- Ag$_{3}$Al$_{2}$F$_{14}$In in P2$_{1}$: ML-r2SCAN electron effective mass 9.3 m_e
- AsIn$_{3}$Se$_{3}$ in Cm: ML-r2SCAN electron effective mass 0.111 m_e
- La$_{2}$Mn$_{2}$S$_{12}$Sn$_{4}$Zn in P2: ML-r2SCAN+rVV10 electron effective mass 1.27 m_e
- CdH$_{8}$O$_{4}$P$_{10}$Ti$_{6}$ in C2/c: ML-r2SCAN+rVV10 electron effective mass 1.82 m_e
- Ba6Sr2Sb3P9 in P21/c: ML-r2SCAN+rVV10 electron effective mass 0.84 m_e
- Br$_{8}$CuFe$_{2}$Rb in P4bm: ML-r2SCAN+U+rVV10 electron effective mass 17.0 m_e
- Ca$_{9}$Co$_{4}$O$_{24}$Rh$_{3}$ in P1: ML-r2SCAN+U electron effective mass 7.6 m_e
- AgZn6Al17O32 in P-4m2: ML-r2SCAN electron effective mass 0.45 m_e
- Mg$_{15}$NiO$_{16}$ in R$\bar{3}$m: ML-r2SCAN+U electron effective mass 20.0 m_e
- MgCo3O(PO4)3 in P-1: ML-r2SCAN+U electron effective mass 14.3 m_e
- Br$_{6}$PdRbRh in P312: ML-r2SCAN electron effective mass 6.7 m_e
- O$_{9}$P$_{2}$SSr$_{2}$ in P1: ML-r2SCAN electron effective mass 1.49 m_e
- C19H13N5O2 in Cc: ML-r2SCAN+rVV10 electron effective mass 8.0 m_e
- ordered GeSe$_{0.875}$S$_{0.125}$ in P$\bar{1}$: ML-r2SCAN+rVV10 electron effective mass 0.36 m_e
- ordered RaHf$_{0.5}$Ti$_{0.5}$O$_{3}$ in P2: ML-r2SCAN electron effective mass 1.33 m_e
- BrCl$_{2}$InZn in P2$_{1}$/m: ML-r2SCAN+rVV10 electron effective mass 0.76 m_e